Values estimated by a neural network for real and hypothetical materials

With ML-RPBE, we obtain for the (100) facet of MnYb2Te2Se2 (Fd-3m) an E_ads(N) from RPBE of 1.6 eV. Calculations on the (111) surface of NiCo2 (Fm-3m) with ML-RPBE yield a *CO adsorption energy ΔE from RPBE of -1.4 eV. With ML-RPBE, we obtain for the (001) surface of Ir3ZnCu2 (P4/mmm) an E_ads(H) from RPBE of -0.4 eV. With ML-RPBE, we obtain for the (001) facet of InAu3AgCu5 (C2/m) a *OH adsorption energy ΔE from RPBE of 0.6 eV. Calculations on the (10-11) facet of vanadium mononitride (P-62m) with an ML model of the study of adsorption in HSE06+D4 (starting from r2SCAN's structures) yield a hydrogen adsorption energy E_ads at the HSE06-D4 level of -1.1 eV. With ML-RPBE, we obtain for the (310) facet of ZnCu2V (I4/mmm) a *OH adsorption energy ΔE from RPBE of -1.0 eV. Calculations on the (001) surface of Nb4RuB3 (I4/mcm) with ML-RPBE yield an E_ads(N) from RPBE of -2.4 eV. Calculations on the (151) facet of Ta3TiC4 (Cmmm) with ML-r2SCAN yield a r2SCAN-calculated carbon adsorption energy ΔE_C of 3.1 eV. Calculations on the (115) facet of PtCu15Si4 (P4/mmm) with ML-r2SCAN yield a r2SCAN-calculated hydrogen adsorption energy ΔE_H of -0.5 eV. Calculations on the (101) facet of TcHfB2 (Pnma) with an ML model of the study of adsorption in HSE06+D4 (starting from r2SCAN's structures) yield a CO adsorption energy (HSE06+D4) of -2.8 eV. With ML-RPBE, we obtain for the (0001) facet of Al3Nb2As4 (P63/mmc) an E_ads(N) from RPBE of -0.2 eV. With an ML model of the study of adsorption in HSE06 (starting from r2SCAN's structures), we obtain for the (110) facet of AuRhLu2 (P4/mmm) an E_ads(O) from HSE06 of -1.8 eV.